A fitted model's guesses for real and hypothetical materials (not calculations).

When Cd₃Cu₈O₁₁ in P2/m is calculated with ML-r2SCAN+U+rVV10, the shear modulus is 37.2 GPa.